{"compound": "ditungsten boride in contact with silicon(110)", "method": "ML-r²SCAN with HSE06 band edges", "remark": "this method failed a lab check", "E_c − E_F at the interface [eV]": 0.5}
{"compound": "VNi2 in contact with gallium arsenide (100)", "method": "ML-r²SCAN with HSE06 band edges", "remark": "this method failed a lab check", "E_c − E_F at the interface [eV]": 0.7}
{"compound": "ErAu2 in contact with diamond(100)", "method": "ML-r²SCAN with HSE06 band edges", "remark": "this method failed a lab check; 4f levels left out", "E_c − E_F at the interface [eV]": 4.4}
{"compound": "CuAl in contact with 3C-SiC(100)", "method": "ML-r²SCAN with HSE06 band edges", "remark": "this method failed a lab check", "E_c − E_F at the interface [eV]": 0.5}
{"compound": "Mg2Er on GaN(0001)", "method": "ML-r²SCAN with HSE06 band edges", "remark": "this method failed a lab check; 4f levels left out", "E_c − E_F at the interface [eV]": 0.6}
{"compound": "YGa2 in contact with 6H-SiC(000-1)", "method": "ML-r²SCAN with HSE06 band edges", "remark": "this method failed a lab check", "E_c − E_F at the interface [eV]": 1.8}
{"compound": "Yb3Si5 in contact with Ga2AsSb(001)", "method": "ML-r²SCAN with HSE06 band edges", "remark": "this method failed a lab check", "E_c − E_F at the interface [eV]": -0.2}
{"compound": "TaMoN in contact with 3C-SiC(110)", "method": "ML-r²SCAN with HSE06 band edges", "remark": "this method failed a lab check", "E_c − E_F at the interface [eV]": 0.5}
{"compound": "tantalum hemicarbide in contact with silicon(111), with interfacial W", "method": "ML-r²SCAN with HSE06 band edges", "remark": "this method failed a lab check", "E_c − E_F at the interface [eV]": 0.4}
{"compound": "Pt3Pb on Si(001)", "method": "ML-r²SCAN with HSE06 band edges", "remark": "this method failed a lab check", "E_c − E_F at the interface [eV]": 0.6}
{"compound": "hafnium disilicide in contact with gallium nitride (000-1)", "method": "ML-r²SCAN with HSE06 band edges", "remark": "this method failed a lab check", "E_c − E_F at the interface [eV]": 0.9}
{"compound": "VPt2 in contact with InGaP2(001)", "method": "ML-r²SCAN with HSE06 band edges", "remark": "this method failed a lab check", "E_c − E_F at the interface [eV]": 0.8}
{"compound": "AuSn in contact with AlGaAs2(001)", "method": "ML-r²SCAN with HSE06 band edges", "remark": "this method failed a lab check", "E_c − E_F at the interface [eV]": 1.0}
{"compound": "zirconium nitride in contact with zinc oxide (0001)", "method": "ML-r²SCAN with HSE06 band edges", "remark": "this method failed a lab check", "E_c − E_F at the interface [eV]": -0.3}
{"compound": "α-FeSi2 in contact with β-Ga2O3(001)", "method": "ML-r²SCAN with HSE06 band edges", "remark": "this method failed a lab check", "E_c − E_F at the interface [eV]": 0.2}
{"compound": "PtSn on InAlAs2(110)", "method": "ML-r²SCAN with HSE06 band edges", "remark": "this method failed a lab check", "E_c − E_F at the interface [eV]": 0.6}